Estimates, from a fitted model

Columns: ML-estimated Debye temperature θ_D [kelvin]; ML-estimated highest phonon frequency [THz]
C12 Lu1 V12, 800, 22.1
Ba4 S3 Se1, 230, 5.65
As1 Ge1 Pt1, 340, 9.05
Fe0.3Rh1.7, 450, 7.25
Ir0.4704Fe0.3696Ru0.06Os0.1, 370, 7.68
B2 C1 Ir2 Lu1, 300, 36.6
K5Hg2I9, 93, 4.83
Fe2 Se2 Tl1, 170, 7.84
Ge1 Ta3, 260, 6.13
Sc2VAl8 (space group P4/mmm), 580, 10.8
Al5 P1, 460, 12.6
NbSe0.7S1.3, 250, 11.7
Ca3 P1, 300, 7.18
B2 Nd1 Pd2, 300, 19.8
As1 Ni1 O1, 400, 14.7
Pd0.74Rh0.26, 320, 6.56